{"formula": "rhombohedral CuScS₂", "sg": "R3m, No. 160", "xc": "ML-r²SCAN+rVV10", "lattice contribution to the thermal conductivity at 300 K (directional average, single isotope per element, r2SCAN + BTE) [W/(m K)]": 4.5}
{"formula": "glassy 53.8K₂O·32.3ZrO₂·13.8PbO", "xc": "ML-r²SCAN", "remark": "a learned potential made the glass", "εs": 12.0}
{"formula": "cubic Ca₄Re₆O₁₉", "sg": "I23, No. 197", "xc": "ML-r²SCAN, quasi-harmonic to first order", "r2SCAN-calculated average linear thermal expansivity at T = 300 K [ppm/°C]": 4.7}
{"formula": "amorphous In18Se69Te13", "xc": "ML-r²SCAN", "remark": "a learned potential made the glass", "εs": 18.6}
{"formula": "monoclinic Sr₃SnMo₂S₆", "sg": "Cc, No. 9", "xc": "ML-r²SCAN", "orientation-averaged linear expansion coefficient α(300 K) [ppm/°C]": 13.1}
{"formula": "(0 1 1) monoclinic K₃BiF₆ surface", "sg": "P2₁/c, No. 14", "xc": "ML-r²SCAN", "ionisation energy [eV]": 5.84}
{"formula": "monoclinic ZrNi₂Sn₂F₁₂", "sg": "C2, No. 5", "xc": "ML-r²SCAN+U", "effective mass of holes [mₑ]": 4.3}
{"formula": "CaLa2Ga6", "sg": "P6/mmm", "case": "(30-32) surface", "xc": "ML-r²SCAN", "E_surf [J m⁻²]": 1.07}